Estimated by a model fitted to DFT

| formula | case | method | remark | result |
|---|---|---|---|---|
| 4H-SiC | C on Si's site next to interstitial Co | ML-HSE06 | shallow levels aren't counted | +2/+1 level below the conduction band minimum 2.03 eV |
| beta-Si3N4 | complex of a P_Si substitution and an extra, interstitial Cr atom | estimated HSE06 | - | binding energy for P_Si(+1) + Cr_i(+2) → P_Si–Cr_i(+3) -1.25 eV |